triclinic AsS3 in P1, #1; ML-r2SCAN+rVV10; effective mass of a hole (m*h) 1.75 m_0
monoclinic WTlOCl4 in C2/m, #12; ML-r2SCAN+U; conduction-band effective mass 1.58 m_0
Nb2VO5 in P21/c; ML-r2SCAN meta-GGA; ΔEf -2.71 eV atom⁻¹
rhombohedral ScMgAgSe3 in R3m, #160; ML-r2SCAN meta-GGA; estimated band gap Eg 1.48 eV
zinc-blende ZnTe(100) contacted by cubic ZrN(100); ML-r2SCAN+rVV10 with HSE06 band edges (remark: this method failed a lab check); electron Schottky barrier 0.65 eV
cubic La2TaSc(110) in Pm-3m, #221; ML-r2SCAN meta-GGA; E_surf 0.86 J m-2
tetragonal Ag2FeLa6(001) in I4mm, #107; ML-r2SCAN meta-GGA; energy of oxygen adsorption with the regularized-restored SCAN (r²SCAN) functional -3.22 eV
cubic Ni3Si (trinickel silicide) in Fm-3m, #225; ML-GGA-PBEsol; electron-phonon resistivity at 300 K 9.4 micro-ohm cm
hexagonal Hf(0001) on top of tetragonal Nb4N5(100), fit 2; ML-r2SCAN+rVV10 (remark: this method failed a lab check); work of interfacial separation 3.89 J m-2
cubic SePdPt4 in F-43m, #216; ML-r2SCAN meta-GGA; estimated band gap Eg 0.00 eV
YMo2BiO9 in C2/c, Au on Bi's site, in the growth that favours it most; ML-r2SCAN with HSE06 band edges (remark: further charges may be stable); formation energy (EF = Eg/2) 2.16 eV
BaPb3Br4F4 in P4mm; ML-r2SCAN meta-GGA; conduction-band effective mass 0.46 m_0
Ta6C5 in C2/m; ML-r2SCAN meta-GGA; ħω_p (r²SCAN) 4.18 eV
IrPt/HfO2 stack, with 2 interfacial O atoms per nm²; ML-r2SCAN meta-GGA (remark: a learned potential made the glass); work of separation with slabs frozen at the interface geometry 1.96 J m-2
orthorhombic AuPdRb2 in Cmcm, #63; ML-HSE06 hybrid DFT; estimated band gap Eg 0.00 eV
tetragonal ZnGa2S4(100) contacted by hexagonal Ru(0001); ML-r2SCAN+rVV10 with HSE06 band edges (remark: this method failed a lab check); electron Schottky barrier 1.85 eV